Surrogate-model predictions

Compound	Theory	Remark	Separation work [J/m²]
P42/n Nb3Si(100) on Pmc21 AlGaN2(100) [wurtzite (11-20)]	ML-predicted r2SCAN+rVV10	this method failed a lab check: work of separation	3.05
YPd3 (100) on a SrBi2Ta2O9 (100) substrate	ML-predicted r2SCAN+rVV10	this method failed a lab check: work of separation	2.69